{"compound": "Ga2Se6Ta3", "space_group": "P1, triclinic", "method": "ML-DFT (r2SCAN)", "bulk modulus K [GPa]": 45}
{"compound": "C17H19ClN2O", "space_group": "P-1, triclinic", "method": "ML-r2SCAN+rVV10", "formation energy [eV/atom]": -0.1}
{"compound": "Cl2Hg3I10Sb2Te18", "space_group": "P-1, triclinic", "method": "ML-r2SCAN+rVV10", "effective mass (holes) [m_e]": 1.3}
{"compound": "amorphous As66Y34 oxide", "method": "ML-DFT (r2SCAN)", "remark": "a learned potential made the glass", "formation energy per atom [eV/atom]": -2.5}
{"compound": "melt-quenched amorphous 55.7SnO2·35GeO2·4.9Al2O3·4.4La2O3", "method": "ML-r2SCAN with HSE06's shift", "remark": "a learned potential made the glass; this method failed a lab check", "estimated optical band gap E_g from the Tauc plot [eV]": 3.1}
{"compound": "FISr", "space_group": "I4/mcm, tetragonal", "method": "ML-DFT (r2SCAN)", "remark": "without LO-TO splitting", "highest-frequency Γ mode without LO–TO splitting [cm-1]": 281}
{"compound": "ZrC/Cd2SeTe(001) stack", "method": "ML-DFT (r2SCAN)", "interfacial energy γ [J/m²]": 0.3}
{"compound": "Ag2Cd3CuF9", "space_group": "R-3m, rhombohedral", "method": "ML-hybrid DFT (HSE06)", "estimated bandgap energy [eV]": 0.5}
{"compound": "O5Sr3Ta", "space_group": "Immm, orthorhombic", "method": "ML-DFT (r2SCAN)", "ρ(300 K) [μΩ cm]": 59}
{"compound": "Ge2Pd7Te", "space_group": "I4/mmm, tetragonal", "method": "ML-DFT (r2SCAN)", "Drude plasma energy ħΩ_p [eV]": 4.3}
{"compound": "Cs14Si7AgSn23Rh28", "space_group": "P4/mmm", "method": "ML-DFT (r2SCAN)", "bulk modulus K [GPa]": 30}
{"compound": "Er2Os", "space_group": "Pnma, orthorhombic", "method": "ML-DFT (r2SCAN)", "bulk modulus K [GPa]": 90}
{"compound": "amorphous Si64Y30Al6 oxide", "method": "ML-DFT (r2SCAN)", "remark": "a learned potential made the glass", "formation energy per atom [eV/atom]": -3.2}
{"compound": "melt-quenched amorphous Ni19Si12N39H30 (2.051 g/cc)", "method": "ML-r2SCAN+rVV10", "remark": "a learned potential made the glass", "Young's modulus [GPa]": 90}
{"compound": "Cs2H4NaRbS4", "space_group": "I213, cubic", "method": "ML-DFT (r2SCAN)", "low-frequency dielectric constant": 7}
{"compound": "F7K3Pd", "space_group": "Cm, monoclinic", "method": "ML-DFT (r2SCAN)", "low-frequency dielectric constant": 5.5}
{"compound": "OPb2", "space_group": "R-3m, rhombohedral", "method": "ML-r2SCAN+rVV10", "formation energy [eV/atom]": -0.7}
{"compound": "AlLa3O12Sc3Y", "space_group": "P-1, triclinic", "method": "ML-DFT (r2SCAN)", "low-frequency dielectric constant": 27}
{"compound": "amorphous Cu80Mg20 oxynitride with 21% N", "method": "ML-r2SCAN+rVV10", "remark": "a learned potential made the glass", "Young's modulus [GPa]": 78}
{"compound": "GeIn2S4", "space_group": "Pnma, orthorhombic", "method": "ML-DFT (r2SCAN)", "G-modulus [GPa]": 23}
{"compound": "Zr2CI2", "space_group": "P-3m1", "system": "(0001) surface", "method": "ML-r2SCAN+D4", "work function Φ [eV]": 3.7}
{"compound": "LuNbO4", "space_group": "C2/c, monoclinic", "system": "lutetium vacancy hopping, ion charge: 3, path: the easiest", "method": "ML-r2SCAN on a learned potential's paths", "diffusion barrier [eV]": 3.2}
{"compound": "ZnO/InGaN (25% In) heterostructure on a (10−10) GaN substrate", "method": "ML-HSE06+SOC", "remark": "this method failed a lab check", "valence band offset ΔE_v (positive if lower in In0.25Ga0.75N) [eV]": -0.2}
{"compound": "Pm-3m NdHg(110) on I-42d AgAlS2(101)", "method": "ML-r2SCAN+rVV10 with HSE06 band edges", "remark": "this method failed a lab check; 4f levels left out", "Schottky barrier Φ_n [eV]": 0.9}